1. Y35BiMo6O72 (P1): ML-r2SCAN shear modulus μ 63 GPa
2. CoNiSi2 (Pmn21): ML-r2SCAN shear modulus μ 103 GPa
3. Mg5Zn15Sb8S4 (#6): ML-r2SCAN shear modulus μ 28 GPa
4. LaNiSb3 (#57): ML-r2SCAN shear modulus μ 37 GPa
5. NaNiN2 (#12): ML-r2SCAN+U shear modulus μ 24 GPa
6. ScTiNi2Sn2 (#115): ML-r2SCAN shear modulus μ 60 GPa
7. ScNb2Al2SbO12 (#176): ML-r2SCAN shear modulus μ 93 GPa
8. ScW3C3 (#221): ML-r2SCAN shear modulus μ 213 GPa
9. YSc3P4 (#65): ML-r2SCAN shear modulus μ 70 GPa
10. Ba2CdYO4 (P2/m): ML-r2SCAN shear modulus μ 43 GPa
11. AcZnNi4 (Cmmm): ML-PBEsol shear modulus μ 56 GPa
12. BaIn2Se4 (I-4): ML-r2SCAN+rVV10 shear modulus μ 14 GPa